{"formula": "Na₂LiHfF₆", "sg": "P2₁/c", "xc": "ML-HSE06, on the structure from r2SCAN+U", "optical dielectric constant": 2.1}
{"formula": "RbCdScSe3", "sg": "P21/m", "xc": "ML-DFT-HSE06", "optical dielectric constant": 5.4}
{"formula": "RbFeCl₃", "sg": "Pnma", "xc": "ML-r2SCAN+U and HSE06", "optical dielectric constant": 3.0}
{"formula": "NaLi3Ag2Sb2", "sg": "P-4m2", "xc": "ML-DFT-r2SCAN", "optical dielectric constant": 14}
{"formula": "Mg₂ScWO₆", "sg": "P1", "xc": "ML-r2SCAN+U and HSE06", "optical dielectric constant": 4.2}
{"formula": "LiAl₂NbW₂N₆", "sg": "P4₃", "xc": "ML-DFT-r2SCAN", "electronic contribution to the dielectric constant from r2SCAN": 12}
{"formula": "CoWBO₆", "sg": "Pna2₁", "xc": "ML-DFT-r2SCAN", "optical dielectric constant": 6.8}
{"formula": "Fr₂SiF₆", "sg": "Fm3̄m", "xc": "ML-DFT-r2SCAN", "optical dielectric constant": 2.1}
{"formula": "YAgTe2", "sg": "Cm", "xc": "ML-r2SCAN and r2SCAN+rVV10", "optical dielectric constant": 10}
{"formula": "Zr3Si2Se10", "sg": "P-421c", "xc": "ML-DFT-HSE06", "optical dielectric constant": 7.9}
{"formula": "ordered Na₃Si₀.₅Ge₀.₅P₂", "sg": "P2₁/m", "xc": "ML-DFT-HSE06", "optical dielectric constant": 6.5}
{"formula": "LaScFe₂N₄", "sg": "P1̄", "xc": "ML-DFT-HSE06", "optical dielectric constant": 9}
{"formula": "RbAgBr₂", "sg": "I4/mcm", "xc": "ML-DFT-HSE06", "optical dielectric constant": 3.3}
{"formula": "Br₂OCl₅", "sg": "P1", "xc": "ML-r2SCAN+U and HSE06", "optical dielectric constant": 4.0}
{"formula": "In₂Mo₃O₁₂", "sg": "P4̄2₁m", "xc": "ML-DFT-HSE06", "optical dielectric constant": 3.0}
{"formula": "Ge₃SeS₅", "sg": "P31m", "xc": "ML-DFT-r2SCAN", "electronic contribution to the dielectric constant from r2SCAN": 7.9}
{"formula": "Li2Ca6Sn2C3Br12N6", "sg": "C2/m", "xc": "ML-DFT-HSE06", "optical dielectric constant": 3.4}
{"formula": "Ba₅Ca₂O₅(O₂)₂", "sg": "I4/mmm", "xc": "ML-DFT-r2SCAN", "optical dielectric constant": 3.8}
{"formula": "ordered WSe₁.₅S₀.₅", "sg": "P6₃/mmc", "xc": "ML-DFT-r2SCAN", "electronic contribution to the dielectric constant from r2SCAN": 12}
{"formula": "TmVO3", "sg": "Pnma", "xc": "ML-DFT-HSE06", "optical dielectric constant": 4.7}
{"formula": "Cd₃P₄", "sg": "Fdd2", "xc": "ML-r2SCAN and r2SCAN+rVV10", "optical dielectric constant": 11}
{"formula": "Pr9Y2InO18", "sg": "R-3", "xc": "ML-DFT-HSE06", "optical dielectric constant": 3.8}
{"formula": "Rb₂Hg₃Se₂S₂", "sg": "Pbcn", "xc": "ML-r2SCAN and HSE06", "optical dielectric constant": 5.2}
{"formula": "ReNi3GeP2O12", "sg": "P-1", "xc": "ML-DFT-HSE06", "optical dielectric constant": 3.6}